Values estimated by a neural network for materials that may not exist:

[ML-r2SCAN+rVV10 with HSE06 band edges] P-6m2 ZrTe(11-20) on F-43m AlAs(110) (remark: this method failed a lab check): Schottky barrier height for electrons = 0.80 eV
[ML-r2SCAN+rVV10 with HSE06 band edges] hexagonal WB2(0001) contact to rhombohedral Al2O3(0001) (remark: this method failed a lab check): Schottky barrier height for electrons = 3.93 eV
[ML-r2SCAN+rVV10 with HSE06 band edges] cubic RhSi(100) contact to β-Zr2N2S(0001) (remark: this method failed a lab check): Schottky barrier height for electrons = 0.02 eV
[ML-r2SCAN+rVV10 with HSE06 band edges] hexagonal Mg(0001) contact to monoclinic Y2SiO5(10-1) (remark: this method failed a lab check): Schottky barrier height for electrons = 1.46 eV
[ML-r2SCAN+rVV10 with HSE06 band edges] MgCu2-type YPt2(111) contact to B3 AlSb(110) (remark: this method failed a lab check): Schottky barrier height for electrons = 0.94 eV
[ML-r2SCAN+rVV10 with HSE06 band edges] P63/mmc Ru(10-10) on R-3m KDyS2(10-14) (remark: this method failed a lab check; 4f levels left out): Schottky barrier height for electrons = 0.83 eV
[ML-r2SCAN+rVV10 with HSE06 band edges] TaN(10-10) (P-6m2) contact to P-AuBr(001) (remark: this method failed a lab check): Schottky barrier height for electrons = 2.13 eV
[ML-r2SCAN+rVV10 with HSE06 band edges] tetragonal CuAl2(110) contact to monoclinic Li3TaO4(001) (remark: this method failed a lab check): Schottky barrier height for electrons = 1.46 eV